Machine-learning estimates, not calculations

Q: What does surrogate r2SCAN+rVV10 give for F-43m InP(110) on Pm-3m CsBr(110)?
A: The interfacial work of separation is 0.4 J m-2.

Q: What does surrogate r2SCAN+rVV10 give for ZnGeAs2(101) with a KAuO2(010) overlayer?
A: The interfacial work of separation is 0.3 J m-2.

Task: estimate the surrogate r2SCAN+rVV10 result for hexagonal GaN(10-10) with a Zr3O(11-23) overlayer (remark: this method failed a lab check: work of separation).
Answer: interfacial work of separation 2.9 J m-2

Task: estimate the surrogate r2SCAN+rVV10 result for P6/mmm SrAg5(0001) on Pm-3m Ti3InN(100).
Answer: interfacial work of separation 2 J m-2

Q: What does surrogate r2SCAN+rVV10 give for RuAl(110) bonded to Y2SiO5(001) (X2 oxyorthosilicate structure) (remark: this method failed a lab check: a work of adhesion's change between two substrates)?
A: The interfacial work of separation is 1.1 J m-2.

Task: estimate the surrogate r2SCAN+rVV10 result for P63/mmc MnAs(10-10) on Fm-3m ZrB12(100).
Answer: interfacial work of separation 2 J m-2

Task: estimate the surrogate r2SCAN+rVV10 result for MgCl2(0001) with a BP(110) overlayer.
Answer: interfacial work of separation 0.2 J m-2

Q: What does surrogate r2SCAN+rVV10 give for Pm-3m SrHg(110) on P63/mmc PtSn(10-10)?
A: The interfacial work of separation is 1.9 J m-2.

Task: estimate the surrogate r2SCAN+rVV10 result for YGe3(010) with a TiB(001) overlayer.
Answer: interfacial work of separation 3.6 J m-2

Q: What does surrogate r2SCAN+rVV10 give for LaBr3(10-10) with an YP(100) overlayer (remark: this method failed a lab check: work of separation)?
A: The interfacial work of separation is 0.4 J m-2.

Task: estimate the surrogate r2SCAN+rVV10 result for ZnSe(100) with a Ba4As2O(001) overlayer.
Answer: interfacial work of separation 1.1 J m-2

Q: What does surrogate r2SCAN+rVV10 give for MgWO4(010) with a Sr3SnO(110) overlayer (remark: this method failed a lab check: work of separation)?
A: The interfacial work of separation is 0.8 J m-2.

Q: What does surrogate r2SCAN+rVV10 give for SrPd2(100) with a Ta2C(01-11) overlayer?
A: The interfacial work of separation is 2.9 J m-2.

Task: estimate the surrogate r2SCAN+rVV10 result for MgPSe3(0001) with an AlN(0001)B overlayer.
Answer: interfacial work of separation 0.7 J m-2

Q: What does surrogate r2SCAN+rVV10 give for P63/mmc Ru(10-10) on Fmmm Cs2P3(111) (remark: this method failed a lab check: work of separation)?
A: The interfacial work of separation is 2 J m-2.

Q: What does surrogate r2SCAN+rVV10 give for Ti(10-10) with a Ti3B4(001) overlayer?
A: The interfacial work of separation is 3.9 J m-2.

Task: estimate the surrogate r2SCAN+rVV10 result for K3Sb(0001) with a Fe(110) overlayer (remark: this method failed a lab check: work of separation).
Answer: interfacial work of separation 0.6 J m-2

Q: What does surrogate r2SCAN+rVV10 give for Ti3Al(0001) with a Pd(111) overlayer?
A: The interfacial work of separation is 5.4 J m-2.

Q: What does surrogate r2SCAN+rVV10 give for Pd3S(001) with a bcc W(111) overlayer?
A: The interfacial work of separation is 4.4 J m-2.

Q: What does surrogate r2SCAN+rVV10 give for Se(10-10) with an AgGaS2(101) overlayer?
A: The interfacial work of separation is 0.4 J m-2.

Task: estimate the surrogate r2SCAN+rVV10 result for Na(110) bonded to Mo-terminated Mo2B(001) (CuAl2 structure) (remark: this method has passed no lab check, and failed one on pairs that react).
Answer: interfacial work of separation 1.4 J m-2

Task: estimate the surrogate r2SCAN+rVV10 result for In(101) bonded to V2C(111) (ζ-Fe2N structure) (remark: this method has passed no lab check, and failed one on pairs that react).
Answer: interfacial work of separation 2.5 J m-2

Q: What does surrogate r2SCAN+rVV10 give for TiAl(101) on TiB(101) (FeB structure) (remark: this method has passed no lab check, and failed one on pairs that react)?
A: The interfacial work of separation is 3.7 J m-2.

Q: What does surrogate r2SCAN+rVV10 give for Zn(10-10) with a V3B4(110) overlayer?
A: The interfacial work of separation is 2.6 J m-2.

Task: estimate the surrogate r2SCAN+rVV10 result for LiPb(01-12) with a MgAg(100) overlayer.
Answer: interfacial work of separation 1.3 J m-2

Task: estimate the surrogate r2SCAN+rVV10 result for VP(10-10) with a CoSi(110) overlayer.
Answer: interfacial work of separation 2.7 J m-2

Q: What does surrogate r2SCAN+rVV10 give for P63/mmc Ru(10-10) on I4/mcm W5Si3(110)?
A: The interfacial work of separation is 5.3 J m-2.

Q: What does surrogate r2SCAN+rVV10 give for CsAu(110) with a Ti2N(210) overlayer (remark: this method failed a lab check: work of separation)?
A: The interfacial work of separation is 1.4 J m-2.

Task: estimate the surrogate r2SCAN+rVV10 result for F-43m ScPdSb(100) on P42/mnm MgF2(110).
Answer: interfacial work of separation 0.7 J m-2

Task: estimate the surrogate r2SCAN+rVV10 result for SnTe(111) with a Bi4O7(010) overlayer.
Answer: interfacial work of separation 1.3 J m-2

Task: estimate the surrogate r2SCAN+rVV10 result for Pd(111) on TaC(001) (rock salt structure) (remark: this method has passed no lab check, and failed one on pairs that react).
Answer: interfacial work of separation 3.3 J m-2

Task: estimate the surrogate r2SCAN+rVV10 result for Pt(001) bonded to Pd2Si(10−11) (Fe2P structure) (remark: this method has passed no lab check, and failed one on pairs that react).
Answer: interfacial work of separation 3.7 J m-2